Surrogate-model predictions

According to estimated r2SCAN+rVV10, I41/amd Mo2N(001) on I41/amd WB(001) has a work of separation of 4.45 J/m². At the estimated r2SCAN+rVV10 level, a fcc Cu(100)/orthorhombic PtGe<sub>2</sub>(010) stack shows a work of separation of 2.67 J/m². According to estimated r2SCAN+rVV10, a face-centered cubic Al(100)/tetragonal ZnP<sub>2</sub>(001) stack (remark: this method failed a lab check: work of separation) has a work of separation of 0.96 J/m². At the estimated r2SCAN+rVV10 level, a hexagonal YSi<sub>2</sub>(10-11)/hexagonal TiB<sub>2</sub>(0001) stack shows a work of separation of 3.96 J/m².